ML estimates (not calculations):

the amorphous SiO2/HfO2 interface modified by an oxide layer of 75 at.% Ga and 25 at.% Ce on a cation basis was studied in ML-DFT (r2SCAN) (remark: a learned potential made the glass; this method failed a lab check; the HfO2 is largely crystalline), where its threshold shift equals -0.109 V. the interface of β-AlGaO3 with β-Al1.5Ga0.5O3 (substrate: β-Ga2O3(−201)) was studied in an ML model of a dielectric-dependent hybrid+SOC (remark: this method failed a lab check), where its hole barrier from the first layer into the second equals 0.18 eV. Y4GeAs2S (space group P2/m) was studied in ML-DFT (r2SCAN), where its estimated band gap equals 0.00 eV. Within ML-hybrid DFT (HSE06), In19Se18 (space group P-3m1) is found to have an estimated band gap of 0.71 eV. A (01-15) slab of ordered Ba0.5Sr1.5Ga7Sn (space group #146) was studied in ML-DFT (r2SCAN), where its surface energy equals 0.61 J/m2. F on O's site in HoAsO4 (space group I41/amd) was studied in ML-hybrid DFT (HSE06) (remark: further charges may be stable; 4f levels left out), where its transition level above valence band (+1/0) equals 3.56 eV. Within ML-r2SCAN+rVV10, a (100) slab of Bi2Te3 (space group #62) is found to have an ionization potential of 5.16 eV. Within ML-DFT (r2SCAN), K2CaCdP2 (space group #72) is found to have a mean lattice thermal conductivity with one isotope of each element at 300 K by the Boltzmann equation in r2SCAN of 1.70 W/(m K). The neutral Vac(In) defect in In3Pb (space group #221) (In-rich) was studied in ML-DFT (PBEsol), where its formation energy equals 0.15 eV. Within ML-DFT (r2SCAN), NaLi2AcAs2 (space group #164) is found to have a shear modulus of 36.4 GPa. CsCuBeTe2 (space group Pbcm) was studied in ML-hybrid DFT (HSE06), where its electronic permittivity equals 5.50. Within ML-DFT (r2SCAN), a (20-1) slab of Y2GeO5 (space group #15) (from the bulk band edges) is found to have an ionization potential of 6.90 eV. A (110) slab of SiS2 (space group #72) was studied in ML-r2SCAN+rVV10, where its surface energy equals 0.09 J/m2. Within ML-r2SCAN on a learned potential's paths, C vacancy (Vac(C)) diffusion in TiC (space group #225) (path: the easiest) is found to have a migration barrier of 4.39 eV. Within ML-DFT (r2SCAN), a (151) slab of Ir2Al3 (space group #43) is found to have a surface energy of 1.85 J/m2. Within ML-r2SCAN with HSE06 band edges, Al on Mg's site in Cu2MgSiSe4 (space group Pmn21) (remark: further charges may be stable) is found to have a transition level above valence band (+1/0) of 1.91 eV. Within ML-DFT (r2SCAN), LaRu2 on AlGaSb2(110) is found to have an interface energy of -1.00 J/m². Cs4TiSnO6 (space group P-1) was studied in ML-r2SCAN+rVV10, where its shear modulus equals 12.1 GPa. amorphous Si84Mg16 oxide was studied in ML-hybrid DFT (HSE06) (remark: a learned potential made the glass), where its estimated gap with tail states equals 5.74 eV. Within ML-hybrid DFT (HSE06), a (10-2) slab of BaCaSrO(NbO4)2 (space group #14) (from the bulk band edges) is found to have an ionization potential of 6.21 eV. A (10-14) slab of Th5Np3S8 (space group #166) was studied in ML-RPBE, where its adsorption energy of OH by RPBE equals -1.63 eV. Zr2Ni(211) (I4/mcm) on WS2(0001) (P6_3/mmc) was studied in ML-r2SCAN+rVV10 (remark: this method failed a lab check), where its work of separation equals 1.48 J/m². amorphous Si33.4P3.5Mg1.5O30.8N30.8 was studied in ML-r2SCAN+rVV10 (remark: a learned potential made the glass), where its formation energy equals -1.87 eV/atom. Ir(001) on top of ZnTiO3(10−14) was studied in ML-r2SCAN+rVV10 with HSE06 band edges, where its electron barrier equals 1.84 eV.